Rough figures, taken from calculations and perturbed at random

Task: estimate the approximate HSE06 result for substitutional Sn on the Hf sublattice paired with Sn on the Hf site in monoclinic HfO2 (P21/c).
Answer: binding energy (positive if they attract) (Sn_Hf(0) + Sn_Hf(+1) → Sn_Hf–Sn_Hf(+1)) -0.31 eV